# Values estimated by a neural network (not calculations)

amorphous Al51Ta36Sr7Si6 oxide / ML-HSE06 (remark: a learned potential made the glass) / predicted gap with tail states 5.01 eV
amorphous Si96Ti4 oxide / ML-r²SCAN (remark: a learned potential made the glass) / predicted gap with tail states 4.41 eV
amorphous As90La10 oxide / ML-HSE06 (remark: a learned potential made the glass) / predicted gap with tail states 4.44 eV
amorphous Ga40Y36Sb18Ti6 oxide / ML-r²SCAN (remark: a learned potential made the glass) / predicted gap with tail states 3.39 eV
GeScOxNy glass (Ge:Sc = 66:34, O:N = 95:5) / ML-HSE06 (remark: a learned potential made the glass) / predicted gap with tail states 4.41 eV
Ga0.1Si0.32Sb0.11Se0.47 glass / ML-r2SCAN+D3 (remark: a learned potential made the glass) / predicted gap without tail states 1.66 eV
Ge0.62Ta0.38O2.19 glass / ML-HSE06 (remark: a learned potential made the glass) / predicted gap with tail states 4.86 eV
Y0.44Si0.41Mg0.15O1.63 glass / ML-HSE06 (remark: a learned potential made the glass) / predicted gap with tail states 5.56 eV
SiMgOxNy glass (Si:Mg = 52:48, O:N = 60:40) / ML-HSE06 (remark: a learned potential made the glass) / predicted gap with tail states 4.04 eV
AlSiOxNy glass (Al:Si = 63:37, O:N = 93:7) / ML-r²SCAN (remark: a learned potential made the glass) / predicted gap with tail states 3.84 eV
amorphous Te79Y21 oxynitride with 21% N / ML-HSE06 (remark: a learned potential made the glass) / predicted gap with tail states 3.00 eV
Al0.11Ga0.08Se0.81 glass / ML-r2SCAN+D3 (remark: a learned potential made the glass) / predicted gap without tail states 1.39 eV